Surrogate-model predictions

estimated DFT-HSE06 gives the Ag_Ga–Cl_O center in beta-Ga2O3 a complex binding energy (Ag_Ga⁻² + Cl_O⁺¹ -> (Ag_Ga–Cl_O)⁻¹, > 0 is attractive) of 1.46 eV.
ML-estimated DFT-HSE06 predicts that the Ag_Si–O_i center in zinc-blende Si0.5Ge0.5 (alloy in an ordered configuration) has a complex binding energy (neutral defects, > 0 is attractive) of 0.32 eV.
ML-DFT-HSE06 predicts that the In_Ga–Y_Ga center in wurtzite GaN (space group P63mc) has a complex binding energy (neutral defects, > 0 is attractive) of -0.05 eV.
surrogate DFT-HSE06 gives the Ti_Al–W_Al center in wurtzite AlN (space group P63mc) a complex binding energy (Ti_Al⁻¹ + W_Al⁻¹ -> (Ti_Al–W_Al)⁻², > 0 is attractive) of 0.5 eV.
ML-predicted DFT-HSE06 predicts that the Te_O–v_Cu center in Cu2O (space group Pn-3m) has a complex binding energy (Fermi level in the middle of the gap, > 0 is attractive) of 1.67 eV.
surrogate DFT-HSE06 gives the In_Al–Mn_i center in theta-Al2O3 a complex binding energy (neutral defects, > 0 is attractive) of 0.22 eV.
ML-DFT-HSE06 gives the Ga_B–Ga_N center in h-BN a complex binding energy (neutral defects, > 0 is attractive) of 1.33 eV.
surrogate DFT-HSE06 gives the Ni_In–Se_P center in zinc-blende InP a complex binding energy (Fermi level at the conduction band minimum, > 0 is attractive) of 0.51 eV.
surrogate DFT-HSE06 gives Ca on B's site next to interstitial Cl in cubic BAs (space group F-43m) a complex binding energy (Ca_B⁻¹ + Cl_i⁺¹ -> (Ca_B–Cl_i)⁰, > 0 is attractive) of 1.22 eV.
estimated DFT-HSE06 predicts that Al on Ti's site next to interstitial K in tetragonal SrTiO3 (space group I4/mcm) has a complex binding energy (Al_Ti⁰ + K_i⁺¹ -> (Al_Ti–K_i)⁺¹, > 0 is attractive) of 0.21 eV.
ML-predicted DFT-HSE06 predicts that the Si_Hf–Be_i center in polar orthorhombic HfO2 (space group Pca21) has a complex binding energy (Si_Hf⁰ + Be_i⁰ -> (Si_Hf–Be_i)⁰, > 0 is attractive) of 1.7 eV.
ML-DFT-HSE06 gives the F_O–Y_Ga center in InGaZnO4 (space group P2/m) (alloy in an ordered configuration) a complex binding energy (neutral defects, > 0 is attractive) of 0.25 eV.
ML-predicted DFT-HSE06 gives Cr on Si's site next to Sb on Si's site in diamond cubic Si (space group Fd-3m) a complex binding energy (Cr_Si⁰ + Sb_Si⁺¹ -> (Cr_Si–Sb_Si)⁺¹, > 0 is attractive) of 0.37 eV.
estimated DFT-HSE06 gives the P_Si–Zn_Si center in 3C-SiC (space group F-43m) a complex binding energy (P_Si⁺¹ + Zn_Si⁻¹ -> (P_Si–Zn_Si)⁰, > 0 is attractive) of 0.64 eV.
ML-estimated DFT-HSE06 predicts that the v_Ga–Na_i center in cubic GaAs has a complex binding energy (v_Ga⁻³ + Na_i⁺¹ -> (v_Ga–Na_i)⁻², > 0 is attractive) of 1.54 eV.
estimated DFT-HSE06 gives Cd on Si's site next to I on N's site in beta-Si3N4 (space group P63/m) a complex binding energy (Cd_Si⁻¹ + I_N⁺² -> (Cd_Si–I_N)⁺¹, > 0 is attractive) of 2.29 eV.
ML-estimated DFT-HSE06 gives Li on Zr's site next to Sn on Zr's site in monoclinic ZrO2 (space group P21/c) a complex binding energy (Fermi level in the middle of the gap, > 0 is attractive) of 0.19 eV.
ML-predicted DFT-HSE06 gives the Y_Ga–F_i center in zinc-blende GaSb (space group F-43m) a complex binding energy (Fermi level at the conduction band minimum, > 0 is attractive) of 0.37 eV.
ML-predicted DFT-HSE06 predicts that the Cd_Ge–K_Ge center in alpha-quartz GeO2 has a complex binding energy (neutral defects, > 0 is attractive) of 2.59 eV.
estimated DFT-HSE06 predicts that the Cr_i–Mn_i center in cassiterite (SnO2) has a complex binding energy (Cr_i⁺² + Mn_i⁺¹ -> (Cr_i–Mn_i)⁺³, > 0 is attractive) of 0.07 eV.
ML-predicted DFT-HSE06 predicts that the B_W–N_S center in 2H-WS2 has a complex binding energy (Fermi level at the conduction band minimum, > 0 is attractive) of -1.45 eV.
ML-predicted DFT-HSE06 gives the Br_O–Hf_Si center in α-quartz SiO2 (space group P3221) a complex binding energy (Br_O⁺¹ + Hf_Si⁰ + h⁺ -> (Br_O–Hf_Si)⁺², > 0 is attractive) of 0.94 eV.
ML-DFT-HSE06 predicts that the As_Se–Cu_i center in 2H-WSe2 (space group P63/mmc) has a complex binding energy (As_Se⁻¹ + Cu_i⁺¹ -> (As_Se–Cu_i)⁰, > 0 is attractive) of 0.65 eV.
estimated DFT-HSE06 gives the As_P–v_Ga center in cubic GaP a complex binding energy (neutral defects, > 0 is attractive) of 0.58 eV.